Surrogate-model predictions

Formula  Symmetry  System  Functional  Result
3C-SiC  F-43m  S on Si's site next to Sb on C's site  ML-estimated HSE06  binding energy (attraction positive) for S_Si(+2) + Sb_C(+1) → S_Si–Sb_C(+3) -0.84 eV
theta-Al2O3  -  complex of a vacancy on the O sublattice and Cd substituting for Al at nearest-neighbour separation  estimated HSE06  binding energy (positive if they attract) (Cd_Al(-1) + v_O(0) → Cd_Al–v_O(-1)) 1.4 eV
monoclinic Ga2O3  -  tin atom occupying a gallium site paired with a chromium atom at an interstitial site  ML-predicted HSE06  binding energy when E_F lies at mid-gap -0.86 eV
bixbyite Sc2O3  -  one Mn atom in an interstitial position and substitutional Zr on the Sc site on neighbouring sites  estimated HSE06  fixed-charge binding energy for Zr_Sc(+1) + Mn_i(+4) → Zr_Sc–Mn_i(+5) -0.99 eV
bixbyite Y2O3  -  1NN complex of the Zn-on-Y substitution with one Mo atom in place of a host Y atom  ML-HSE06  binding energy for E_F pinned at the conduction band's bottom -0.38 eV
wurtzite GaN  P63mc  Hf on Ga's site next to interstitial Cr  estimated HSE06  binding energy (positive if they attract) (Hf_Ga(+1) + Cr_i(+3) → Hf_Ga–Cr_i(+4)) -1.38 eV
wurtzite ZnO  -  Mg_Zn substitutional defect and Nb on the Zn sublattice on neighbouring sites  estimated HSE06  pair binding energy for a Fermi level at the valence band's top 0 eV
baddeleyite-type HfO2  -  N atom at an interstitial site beside substitutional Te on the O sublattice  ML-HSE06  charge-conserving binding energy for Te_O(+2) + N_i(+2) → Te_O–N_i(+4) 0.03 eV
fluorite CeO$_{2}$  -  defect pair of a Li-on-Ce substitution and a vanadium interstitial defect  ML-predicted DFT-HSE06  binding energy (positive if they attract) (Li_Ce(-2) + vanadium_i(+3) → Li_Ce–vanadium_i(+1)) 3.1 eV
bixbyite indium sesquioxide  -  pair made of the O vacancy and interstitial vanadium  ML-predicted HSE06  binding energy (positive if they attract) (Fermi level at the host's own trapped hole's level) -1.62 eV
ZnTe  F-43m  Be interstitial with substitutional Cl on the Te site as its nearest neighbour  surrogate HSE06  charge-neutral pair binding energy 0.91 eV
wurtzite AlN  -  Mn at an Al site paired with a Li atom at an interstitial site  surrogate HSE06  binding energy in the neutral charge state 4.21 eV
rock-salt MgO  -  Mn_Mg-H_i complex  surrogate HSE06  defect-pair binding energy for Mn_Mg(-1) + H_i(-1) → Mn_Mg–H_i(-2) 0.41 eV
zinc-blende GaP  -  one Si atom in place of a host Ga atom directly beside Cl on the P sublattice  surrogate HSE06  fixed-charge binding energy (q = -1) 0.61 eV
cubic BN  -  V_B-Cl_i complex  surrogate HSE06  binding energy of the -1 complex 5.97 eV
alpha-quartz SiO2  -  Se-on-O substitution immediately neighbouring Mg at a site normally held by Si  ML-HSE06  pair binding energy at total charge -1 2.27 eV
c-BAs  -  Cl_i defect directly beside Mn on the B sublattice  surrogate HSE06  neutral complex dissociation energy 0.65 eV
tetragonal SrTiO3  -  Co at an interstitial site directly beside the F_O substitutional defect  estimated HSE06  binding energy of the neutral pair -0.03 eV
fluorite CaF2  -  Ga on Ca's site next to Sn on Ca's site  ML-HSE06  binding energy in the neutral charge state 0.65 eV
diamond (C)  -  nearest-neighbor pair of an extra, interstitial lithium atom and boron replacing a carbon atom  ML-predicted HSE06  charge-conserving binding energy for B_C(-1) + Li_i(+1) → B_C–Li_i(0) 1.53 eV
quartz-type GeO2  -  vacancy of Ge next to interstitial Co  ML-HSE06  binding energy (positive if they attract) (v_Ge(-4) + Co_i(+1) → v_Ge–Co_i(-3)) 4.54 eV
hafnon (HfSiO4)  -  Cl at a site normally held by O and the Sb-on-Si substitution side by side  estimated HSE06  neutral-state association energy 3.61 eV
zinc-blende AlAs  -  Si_Al-Cr_i complex  ML-predicted HSE06  binding energy (positive if they attract) (Si_Al(+1) + Cr_i(+1) → Si_Al–Cr_i(+2)) -0.3 eV
monoclinic ZrO2  -  nearest-neighbor pair of interstitial nitrogen and a manganese atom at an interstitial site  ML-predicted HSE06  binding energy of the -1 complex 1.06 eV